Properties predicted by machine learning for materials that may not exist (not calculations):

Task: estimate the ML-DFT (r2SCAN) result for Mg2(OH)3Cl [Pnma].
Answer: estimated band-gap energy 5.6 eV